crystal  space group  theory  C13 [GPa]
Bi4Sb3Te  P-3m1, no. 164  ML-r²SCAN+rVV10  26
barium molybdenum carbide (Ba2Mo2C5)  C2/m, no. 12  ML-r2SCAN  57
Cr2O4F  P4/n, no. 85  ML-r2SCAN  26
Sc-Pt-Au compound ScPt2Au6  C2/m, no. 12  ML-r2SCAN  138
LiZnTaO4  Cmcm  ML-r2SCAN  79
hafnium zirconium niobium telluride (HfZrNbTe2)  I4mm, no. 107  ML-r²SCAN+rVV10  24
HfGaSn  Cmcm  ML-r2SCAN  67
barium rhenium germanide (Ba4ReGe3)  Pmm2, no. 25  ML-r2SCAN  18
Li4B3C5  P-6m2, no. 187  ML-r2SCAN  6
TiAgSn2Sb4  P-3m1  ML-r2SCAN  43
YV2Ge2  P-3m1  ML-r2SCAN  55
TiNb3Ni3Te3Se15  Cmcm, no. 63  ML-r2SCAN  18